Machine-learning estimates for real and hypothetical materials (not simulated directly).

Formula, Symmetry, System, Functional, Defect formation energy [eV]
V13Mo3N16, P3m1, "neutral N vacancy, N-rich", ML-DFT-r2SCAN, 1.2